Machine-learning estimates, not calculations

At the estimated r²SCAN+rVV10 level, Fm-3m Pb (100) deposited on P-6m2 MoP (10-11) shows a work of separation of 1.97 J/m². At the estimated r²SCAN+rVV10 level, I4/mmm WSi2 (101) deposited on Pm-3m YbPd (111) shows a work of separation of 3.14 J/m². At the estimated r²SCAN+rVV10 level, Pm-3m PrHg(100) on Fm-3m HfO2(110) (remark: this method failed a lab check: work of separation) shows a work of separation of 1.72 J/m². At the estimated r²SCAN+rVV10 level, C2/m NbSb2 (10-1) deposited on C2/c CaGa4O7 (100) (remark: this method failed a lab check: work of separation) shows a work of separation of 0.99 J/m². At the estimated r²SCAN+rVV10 level, Pm-3m ScPd3 (111) deposited on C2/m NbAs2 (001) shows a work of separation of 3.09 J/m². According to estimated r²SCAN+rVV10, P-6m2 MoP (10-11) deposited on R-3m RbTbSe2 (0001) (remark: this method failed a lab check: work of separation) has a work of separation of 0.44 J/m². At the estimated r²SCAN+rVV10 level, Fm-3m Au (111) deposited on I-42m Ag2BaGeS4 (100) (remark: this method failed a lab check: work of separation) shows a work of separation of 0.9 J/m². At the estimated r²SCAN+rVV10 level, Pm-3m ZrRh3 (110) deposited on Fm-3m PtSn2 (111) shows a work of separation of 3.3 J/m². At the estimated r²SCAN+rVV10 level, P4/mmm NbIr (101) deposited on I4/mcm TiSb2 (110) shows a work of separation of 3.04 J/m². At the estimated r²SCAN+rVV10 level, Fm-3m Al (110) deposited on Cmcm ScSi (010) shows a work of separation of 2.16 J/m². According to estimated r²SCAN+rVV10, P63/mmc YCuO2(10-10) on I-42d CaGeN2(110) has a work of separation of 1.52 J/m². According to estimated r²SCAN+rVV10, Fm-3m AcH2 (111) deposited on I4/mmm In (101) has a work of separation of 1.21 J/m². At the estimated r²SCAN+rVV10 level, Pm-3m AuZn(110) on Fm-3m CoSi2(110) shows a work of separation of 2.47 J/m². According to estimated r²SCAN+rVV10, Cmcm Hf3AlN (001) deposited on Fm-3m PbSe (111) (remark: this method failed a lab check: work of separation) has a work of separation of 1.91 J/m². According to estimated r²SCAN+rVV10, Fd-3m ScNi2(111) on Pa-3 CuS2(100) has a work of separation of 4.74 J/m². At the estimated r²SCAN+rVV10 level, Pm-3m CsPbBr3 (100) deposited on R-3m KErS2 (0001) shows a work of separation of 0.35 J/m².